Values estimated by a neural network for known or invented materials (not simulated directly).

ML-DFT-r2SCAN run on amorphous Hf72B28 oxide (remark: a learned potential made the glass) finished: zero-frequency dielectric constant = 14.8